None of the values below was calculated or measured; each is a machine-learned estimate of what the named method would yield. Some random noise has been added.

This section concerns a film of Ni(111) on ZrO2(111) (baddeleyite structure) with 12.1 atoms of C per square nanometre at the interface (remark: not checked against measurements), whose relaxed work of separation (impurity left on the energetically preferred surface) in estimated r2SCAN is 0.3 J/m2.
Modelling CuAu(101) on ζ-Fe2N-type V2C(110) with 2/3 ML of N where the two meet (remark: this method has passed no lab check, and failed one on pairs that react) with estimated r2SCAN+rVV10, one finds that the work of separation after relaxation is about 1.23 J/m2.
Estimated relaxed interfacial work of separation for V2C(111) (ζ-Fe2N structure) coated with Cu(001), with 3.4 C atoms per square nanometre at the boundary (remark: not checked against measurements) (estimated r2SCAN): 2.7 J/m2.
The table lists the estimated r2SCAN relaxed film-substrate work of separation for an overlayer of Mo(110) on TaN-ended Ta2N(11-21) (ε-Fe2N structure) with 2.9e14 atoms/cm² of N at the buried interface (remark: not checked against measurements) as 3.7 J/m².
Entry for Cu3Au(111) on CrB-type VB(101) with a sheet density of 7.4e14 S atoms per cm² trapped beneath the film (remark: this method has passed no lab check, and failed one on pairs that react): estimated r2SCAN+rVV10 interfacial work of separation = 1.0 J/m².
For reference, the estimated r2SCAN relaxed separation work (lower of the values for leaving the impurity on the film or on the substrate) for an overlayer of TiN(001) on C49-type TiSi2(001) with a sheet density of 1.2e15 O atoms per cm² at the buried interface (remark: not checked against measurements) is 0.9 J/m².
Estimated r2SCAN work of separation for Sr(111) in contact with W2B(101) (CuAl2 structure) across an interface containing a sheet density of 1.2e15 B atoms per cm² (remark: not checked against measurements): 2.65 J/m².
Estimated r2SCAN+rVV10 predicts the work of separation for an interface holding an amount of F equivalent to 0.40 ML between Ru(0001) and ZrC(110) (rock salt structure) (remark: this method has passed no lab check, and failed one on pairs that react) to be 1.5 J/m2.
Density functional theory with estimated r2SCAN+rVV10 puts the relaxed interfacial work of separation for Pb(111) on Ta-ended Ta2AlC(0001) (211 MAX structure) with 6.8 Cl atoms per square nanometre where the two meet (remark: this method has passed no lab check, and failed one on pairs that react) at about 0.39 J/m2.
When Ti(0001) deposited over Mg at an areal density of 2.5 nm^-2 on WC-ended ζ-Fe2N-type W2C(110) (remark: not checked against measurements) is treated with estimated r2SCAN, the work of adhesion (energy per area to part the interface into relaxed surfaces, leaving the impurity where the energy is lower) is 4.7 J/m².
The estimated r2SCAN functional places the relaxed adhesion energy (work per area to split the interface, minimized over which surface keeps the impurity) for Cr(110) on Ta2O5(111) (B-type pentoxide structure) with H at a dose of 1.3e15 cm^-2 trapped beneath the film (remark: not checked against measurements) at 0.30 J/m2.
Property: work of separation; system: an overlayer of Co(0001) on PtCoO2(01-12) (delafossite structure) with 5.8 Cr atoms per square nanometre at the buried interface (remark: not checked against measurements); estimated r2SCAN value: 2.5 J/m².
As for Ta(110) deposited over N at an areal density of 5.8 nm^-2 on NaCl(001) (rock salt structure) (remark: not checked against measurements), the film-substrate work of separation (including relaxation, with the impurity remaining on the surface where it is more stable) with estimated r2SCAN comes out at 0.0 J/m2.
For Bi(0001) bonded to bixbyite-type Sc2O3(110) with 1.2e15 atoms/cm² of Zr in between (remark: not checked against measurements), the separation energy per unit area (after relaxation, impurity kept on the side that minimizes the energy) at the estimated r2SCAN level of theory is 1.6 J/m².
Estimated relaxed work of separation for the Fe(110)/O-ended PdCoO2(0001) (delafossite structure) junction incorporating O impurities at 7.3e14 cm⁻² (remark: this method has passed no lab check, and failed one on pairs that react) (estimated r2SCAN+rVV10): 1.4 J/m².
Estimated r2SCAN+rVV10 | SrO(001) (rock salt structure) coated with Au(111), with 2.3e14 atoms/cm² of F at the boundary (remark: this method failed a lab check: a work of adhesion's change between two substrates) | work of separation after relaxation | about 0.73 J/m²
Method: estimated r2SCAN+rVV10; property: relaxed work of separation; structure: MoB(112) (α-MoB structure) covered first with B at a dose of 7.8e14 cm^-2 and then with CuAu(101) (remark: this method has passed no lab check, and failed one on pairs that react); value: 3.0 J/m².
